Estimated by a model fitted to DFT

compound	functional	remark	work of separation [J/m²]
P2$_{1}$/m HfTe$_{3}$ (001) on top of R$\bar{3}$m Y$_{2}$C (10$\bar{1}$4)	ML-r2SCAN+rVV10	-	1.8
P6$_{3}$/mcm Y$_{5}$Si$_{3}$ (10$\bar{1}$0) on top of P6$_{3}$/m Si$_{3}$N$_{4}$ (10$\bar{1}$0)	ML-r2SCAN+rVV10	this method failed a lab check: work of separation	2.9
Pm$\bar{3}$n Nb$_{3}$Ge (100) on top of I4/mmm WSi$_{2}$ (001)	ML-r2SCAN+rVV10	-	4.1
WB (112)–Re (0001) interface	ML-r2SCAN+rVV10	this method has passed no lab check, and failed one on pairs that react	5
Fm$\bar{3}$m LaTe (100) on top of Pm$\bar{3}$m YZn (110)	ML-r2SCAN+rVV10	-	1.2
Fddd TiSi2(001) on P6/mmm TiB2(0001)	ML-r2SCAN+rVV10	-	4.8
YF$_{3}$ (010)–CuPd (110) interface	ML-r2SCAN+rVV10	this method failed a lab check: a work of adhesion's change between two substrates	0.5
F$\bar{4}$3m GaSb (110) on top of F$\bar{4}$3m ScPdSb (110)	ML-r2SCAN+rVV10	-	1.9
P$\bar{3}$m1 ZrTe$_{2}$ (0001) on top of F$\bar{4}$3m CdS (111)A	ML-r2SCAN+rVV10	this method failed a lab check: work of separation	0.4
Im-3m Fe(110) on Fddd RuAl2(001)	ML-r2SCAN+rVV10	this method failed a lab check: work of separation	4.2
F$\bar{4}$3m BAs (100) on top of P4/mmm K$_{2}$PdCl$_{4}$ (001)	ML-r2SCAN+rVV10	-	0.4
P63/mmc AuSn(0001) on Fd-3m LaNi2(100)	ML-r2SCAN+rVV10	-	3